Estimates for ideal, clean interfaces

We ran ML-r2SCAN+rVV10 on cubic TiC(100) on tetragonal TaMoN(001) and found that its work of separation is 4.4 J/m2.
We ran ML-r2SCAN+rVV10 on Cmcm BaPd(010) on Immm K2PtS2(001) (remark: this method failed a lab check: work of separation) and found that its work of separation is 0.4 J/m2.
When cubic Th(100) on tetragonal HfSiS(001) is calculated with ML-r2SCAN+rVV10, the work of separation is 2 J/m2.
We ran ML-r2SCAN+rVV10 on cubic Ta(110) on rhombohedral BiAlO3(11-20) (remark: this method failed a lab check: work of separation) and found that its work of separation is 3.6 J/m2.
When hexagonal NiSb(10-11) on cubic GaP(110) is calculated with ML-r2SCAN+rVV10 (remark: this method failed a lab check: work of separation), the work of separation is 1.5 J/m2.
When orthorhombic TaNi3(010) on trigonal CaMg2Sb2(10-11) is calculated with ML-r2SCAN+rVV10 (remark: this method failed a lab check: work of separation), the work of separation is 2.3 J/m2.
When hexagonal Ru(0001) on tetragonal Ti5Se4(100) is calculated with ML-r2SCAN+rVV10, the work of separation is 2.1 J/m2.
When rhombohedral HgIn(01-12) on cubic HfRu(100) is calculated with ML-r2SCAN+rVV10, the work of separation is 3.1 J/m2.
We ran ML-r2SCAN+rVV10 on Pnma Ir3Si4(100) on R-3m PdCoO2(0001) and found that its work of separation is 5 J/m2.
When I4122 CdAs2(110) on Pna21 BeSiN2(100) is calculated with ML-r2SCAN+rVV10, the work of separation is 1 J/m2.
We ran ML-r2SCAN+rVV10 on tetragonal Ti4O5(100) on tetragonal Cu2CdSiTe4(001) (remark: this method failed a lab check: work of separation) and found that its work of separation is 1.3 J/m2.
We ran ML-r2SCAN+rVV10 on Pm-3m SrMg(111) on P4/nmm Ba2OTe(001) (remark: this method failed a lab check: work of separation) and found that its work of separation is 0.5 J/m2.
We ran ML-r2SCAN+rVV10 on hexagonal PtSb(10-10) on orthorhombic CrB(010) and found that its work of separation is 2.5 J/m2.
We ran ML-r2SCAN+rVV10 on cubic LuIr2(100) on cubic CoSi2(110) and found that its work of separation is 3.9 J/m2.
When orthorhombic NiSb2(010) on hexagonal GaN(11-20) is calculated with ML-r2SCAN+rVV10 (remark: this method failed a lab check: work of separation), the work of separation is 0.8 J/m2.
When monoclinic ScTaO4(110) on tetragonal CaMoO4(001) is calculated with ML-r2SCAN+rVV10, the work of separation is 1.3 J/m2.
We ran ML-r2SCAN+rVV10 on hexagonal Zr(10-11) on orthorhombic Ca2SnO4(010) (remark: this method failed a lab check: work of separation) and found that its work of separation is 5 J/m2.
We ran ML-r2SCAN+rVV10 on R-3m Ca2PI(0001) on Fm-3m MnO(100) and found that its work of separation is 0.3 J/m2.
We ran ML-r2SCAN+rVV10 on cubic TmAu(110) on trigonal La2O3(0001) (remark: this method failed a lab check: work of separation) and found that its work of separation is 1.6 J/m2.
We ran ML-r2SCAN+rVV10 on cubic YMg(111) on cubic Ta(110) and found that its work of separation is 2.5 J/m2.
When cubic PrH2(111) on monoclinic Nb2Se(100) is calculated with ML-r2SCAN+rVV10, the work of separation is 1.6 J/m2.
We ran ML-r2SCAN+rVV10 on Im-3m Li(100) on Cmcm TiSi2(001) and found that its work of separation is 1.8 J/m2.
When cubic Pt(111) on orthorhombic Ca2SnO4(010) is calculated with ML-r2SCAN+rVV10 (remark: this method failed a lab check: work of separation), the work of separation is 1.7 J/m2.
We ran ML-r2SCAN+rVV10 on trigonal NiTe2(0001) on cubic Ca3PN(100) (remark: this method failed a lab check: work of separation) and found that its work of separation is 1.1 J/m2.
When cubic Pd3Sn(111) on tetragonal TiSb2(112) is calculated with ML-r2SCAN+rVV10, the work of separation is 2.1 J/m2.
When trigonal BaSb2O6(10-12) on tetragonal CaMoO4(001) is calculated with ML-r2SCAN+rVV10, the work of separation is 1 J/m2.
We ran ML-r2SCAN+rVV10 on cubic LaSe(100) on cubic YMg(100) and found that its work of separation is 1.2 J/m2.
When the interface between Co(0001) and MoN(0001) (δ-MoN type) is calculated with ML-r2SCAN+rVV10 (remark: this method has passed no lab check, and failed one on pairs that react), the work of separation is 3.6 J/m2.
When Pm-3m CsPbCl3(100) on Fd-3m ZnCr2O4(100) is calculated with ML-r2SCAN+rVV10, the work of separation is 1.2 J/m2.
When cubic YIr2(111) on rhombohedral PtTe(0001) is calculated with ML-r2SCAN+rVV10, the work of separation is 2.2 J/m2.
When cubic Pd(110) on rhombohedral RbDyO2(10-14) is calculated with ML-r2SCAN+rVV10 (remark: this method failed a lab check: work of separation), the work of separation is 1.4 J/m2.
We ran ML-r2SCAN+rVV10 on orthorhombic As2O5(101) on SiO2(101) [P4_12_12] and found that its work of separation is 1.1 J/m2.